Surrogate-model predictions

Compound & Space group & System & Theory & Result \\
\hline
2H-WSe2 & P63/mmc & Be on W's site next to interstitial Mn & surrogate HSE06 & binding energy associated with Be_W(-3) + Mn_i(+1) → Be_W–Mn_i(-2) 3.02 eV \\
C & Fd-3m & O-on-C substitution immediately neighbouring a single In atom replacing C & estimated HSE06 & Fermi-level-dependent binding energy at mid-gap 4.39 eV \\